Values estimated by a neural network for possibly hypothetical materials (not calculations)

At the ML-r²SCAN level, rhombohedral CaZnF₄ [R-3m] shows an estimated volume deformation potential of the band gap aV of -3.5 eV.
According to ML-r²SCAN, NaLi3GeO4 [I41/a] has an estimated volume deformation potential of the band gap aV of -3.8 eV.
At the ML-r²SCAN level, monoclinic BaAg₂GeF₈ [P2/m] shows an estimated volume deformation potential of the band gap aV of 0.1 eV.
According to ML-r²SCAN, cubic CsNiH₃ [Pm-3m] has an estimated volume deformation potential of the band gap aV of 0.5 eV.
At the ML-r²SCAN level, cubic Zn₃Sb₄O₆Cl₆ [I-43m] shows an estimated volume deformation potential of the band gap aV of 1.5 eV.
At the ML-r²SCAN level, tetragonal Na₂LiBe₂Cl₇ [P-42₁m] shows an estimated volume deformation potential of the band gap aV of -3.0 eV.
According to ML-r²SCAN, orthorhombic NdGaSe₃ [Pnma] (remark: 4f levels left out) has an estimated volume deformation potential of the band gap aV of 0.8 eV.
At the ML-r²SCAN level, Ra4Rh2HfO9 [P2/m] shows an estimated volume deformation potential of the band gap aV of -2.1 eV.
At the ML-r²SCAN+rVV10 level, orthorhombic Sr₃Ge₃Pb₂S₈ [Pmn2₁] shows an estimated volume deformation potential of the band gap aV of 2.6 eV.
According to ML-r²SCAN+rVV10, monoclinic KCuTiSe₃ [P2₁] has an estimated volume deformation potential of the band gap aV of 0.7 eV.
According to ML-r²SCAN, tetragonal HfZrGaCu₂Bi [I-42d] has an estimated volume deformation potential of the band gap aV of -0.3 eV.
At the ML-r²SCAN level, rhombohedral Li₄V₃NbO₁₂ [R3] shows an estimated volume deformation potential of the band gap aV of 0.0 eV.
According to ML-r²SCAN+U, trigonal Ag₂InScO₄ [P-3m1] has an estimated volume deformation potential of the band gap aV of -2.2 eV.
According to ML-r²SCAN+rVV10, hexagonal WMo₃O₂S₆ [P-6m2] has an estimated volume deformation potential of the band gap aV of 0.6 eV.
According to ML-r²SCAN+U, LiZr2TiF11 [C2/m] has an estimated volume deformation potential of the band gap aV of 2.6 eV.
According to ML-r²SCAN, monoclinic Y₄MgSe₇ [Cm] has an estimated volume deformation potential of the band gap aV of 2.6 eV.
At the ML-r²SCAN level, triclinic Ca₂NaF₆ [P-1] shows an estimated volume deformation potential of the band gap aV of 0.3 eV.
According to ML-r²SCAN, monoclinic ZnGa₂TeO₆ [C2/c] has an estimated volume deformation potential of the band gap aV of -1.7 eV.
At the ML-r²SCAN+rVV10 level, monoclinic Zr₄Te₃S₃O₂ [P2₁/c] shows an estimated volume deformation potential of the band gap aV of 1.3 eV.
At the ML-r²SCAN level, monoclinic K₂PaF₇ [C2/c] shows an estimated volume deformation potential of the band gap aV of -0.3 eV.
At the ML-r²SCAN+U level, rhombohedral CoHfF₆ [R-3] shows an estimated volume deformation potential of the band gap aV of 0.2 eV.
At the ML-r²SCAN level, CaCuMnF6 [P42nm] shows an estimated volume deformation potential of the band gap aV of 1.5 eV.
According to ML-r²SCAN+U, rhombohedral InMoF₆ [R-3] has an estimated volume deformation potential of the band gap aV of -0.8 eV.
At the ML-r²SCAN level, monoclinic Al₂Si₂O₇ [C2/c] shows an estimated volume deformation potential of the band gap aV of -7.5 eV.
At the ML-r²SCAN level, tetragonal Sr₂LiCuS₂F₂ [P-4m2] shows an estimated volume deformation potential of the band gap aV of -5.1 eV.
According to ML-r²SCAN+rVV10, In3PS3 [Cm] has an estimated volume deformation potential of the band gap aV of -2.2 eV.
At the ML-r²SCAN level, Rb6Sr2W4Se6O35 [C2/c] shows an estimated volume deformation potential of the band gap aV of -0.1 eV.
According to ML-r²SCAN+U, rhombohedral Fe₃Al₇O₁₃Cl [R3c] has an estimated volume deformation potential of the band gap aV of 0.8 eV.
According to ML-r²SCAN+rVV10, tetragonal Al₂GeTe₄ [I-4] has an estimated volume deformation potential of the band gap aV of 3.0 eV.
At the ML-r²SCAN level, BeSb [Pbca] shows an estimated volume deformation potential of the band gap aV of 0.3 eV.
At the ML-r²SCAN level, cubic Mg₂TiSnO₆ [Fm-3m] shows an estimated volume deformation potential of the band gap aV of -3.7 eV.
At the ML-r²SCAN+rVV10 level, tetragonal AgIn₃As₂Se₂ [P-4m2] shows an estimated volume deformation potential of the band gap aV of -2.8 eV.